These notes report only estimates from a machine-learned model of what the named methods would give, not calculations or measurements. Some random noise has been added.

As for the Re(0001)/X1 oxyorthosilicate-type La2SiO5(-101) interface after the addition of a sheet density of 2.8e14 C atoms per cm² (remark: not checked against measurements), the relaxed film-substrate work of separation with ML-predicted r2SCAN comes out at about 1.0 J/m².
[ML-predicted r2SCAN] The work of separation after relaxation for a layer of Ba(110) on a substrate of MoC(10-10) (tungsten carbide structure) with 1.1e15 O atoms per square centimetre sandwiched between them (remark: not checked against measurements) is 0.5 J/m2.
Going by ML-predicted r2SCAN+rVV10, the relaxed work of separation for the In(101)/β-YF3-type YF3(111) boundary decorated with B at a dose of 6.7e14 cm^-2 (remark: this method failed a lab check: a work of adhesion's change between two substrates) should be 0.50 J/m².
If ML-predicted r2SCAN+rVV10 is used for a layer of Bi(0001) on a substrate of Mo-ended rhombohedral MoB2-type MoB2(0001) with 1.00 ML of F sandwiched between them (remark: this method has passed no lab check, and failed one on pairs that react), the resulting relaxed work of separation (impurity left on the energetically preferred surface) is about 0.89 J/m².
The ML-predicted r2SCAN+rVV10 result for the relaxed separation work (lower of the values for leaving the impurity on the film or on the substrate) of an interface holding F at a dose of 9.1e14 cm^-2 between Ru(0001) and rhombohedral perovskite-type LaAlO3(10-14) (remark: this method failed a lab check: a work of adhesion's change between two substrates) is 2.1 J/m².
Question: For SnO2(101) (rutile structure) covered first with an amount of S equivalent to 0.20 ML and then with Cu(111) (remark: this method failed a lab check: a work of adhesion's change between two substrates), what is the relaxed separation work in ML-predicted r2SCAN+rVV10? Answer: 1.0 J/m2.
The predicted relaxed separation work for the Sn(100)/B-type pentoxide-type Ta2O5(100) interface with 1.08 ML of S (remark: not checked against measurements), using ML-predicted r2SCAN, is about 0.1 J/m2.
In the case of the interface between W(110) and MoSi2(101) (molybdenum disilicide structure) containing 13.0 atoms of Cr per square nanometre (remark: not checked against measurements), the work of adhesion (energy per area to part the interface into relaxed surfaces, leaving the impurity where the energy is lower) from ML-predicted r2SCAN is 4.40 J/m².
Density functional theory with ML-predicted r2SCAN puts the work of separation after relaxation for the Ca(001)/ScB2(10-11) (aluminium diboride structure) junction incorporating a sheet density of 1.1e15 H atoms per cm² (remark: not checked against measurements) at 1.2 J/m2.
Property: interfacial work of separation (both surfaces relaxed, impurity retained by the one that binds it more strongly); system: the Ir(001)/zircon-type YVO4(100) boundary decorated with 9.0 Cr atoms per square nanometre (remark: not checked against measurements); ML-predicted r2SCAN value: about 1.22 J/m2.
Going by ML-predicted r2SCAN+rVV10, the impurity-modified work of separation for a layer of Y(0001) on a substrate of HfC(001) (rock salt structure) with P at a coverage of 0.44 ML sandwiched between them (remark: this method has passed no lab check, and failed one on pairs that react) should be 2.7 J/m2.
If ML-predicted r2SCAN+rVV10 is used for C-ended tungsten carbide-type WC(0001) coated with Pd(001), with C at 9.1 atoms per nm² at the boundary (remark: this method has passed no lab check, and failed one on pairs that react), the resulting relaxed separation work (lower of the values for leaving the impurity on the film or on the substrate) is about 2.44 J/m2.
For Ir(001) on Y2O3(110) (bixbyite structure) with a sheet density of 1.4e15 P atoms per cm² where the two meet (remark: this method failed a lab check: a work of adhesion's change between two substrates), the work of separation (relaxed, with the impurity staying on whichever surface gives the lower energy) at the ML-predicted r2SCAN+rVV10 level of theory is 1.4 J/m2.
